{"formula": "Y5Si3 on 4H-SiC(0001)", "xc": "ML-r²SCAN", "interface energy [J/m²]": 1.52}
{"formula": "Pt3Ga on InAs(110)", "xc": "ML-r²SCAN", "interface energy [J/m²]": 0.48}
{"formula": "TaPt3 on 4H-SiC(000-1)", "xc": "ML-r²SCAN", "interface energy [J/m²]": 1.34}
{"formula": "PdCu3 on 6H-SiC(000-1)", "xc": "ML-r²SCAN", "interface energy [J/m²]": 1.30}
{"formula": "ZrIr2 on Ge(111)", "xc": "ML-r²SCAN", "interface energy [J/m²]": 0.62}
{"formula": "MgGa2 on 3C-SiC(100)", "xc": "ML-r²SCAN", "interface energy [J/m²]": 1.71}
{"formula": "TaIr3 on β-Ga2O3(001)", "xc": "ML-r²SCAN", "interface energy [J/m²]": 2.20}
{"formula": "TaB on InGaAs2(001)", "xc": "ML-r²SCAN", "interface energy [J/m²]": 1.89}